Learned estimates of DFT results for materials that may not exist.

We ran ML-r2SCAN+U on BeNb2(P2O7)3 (space group #14) and found that its stiffness coefficient c13 is 29 GPa.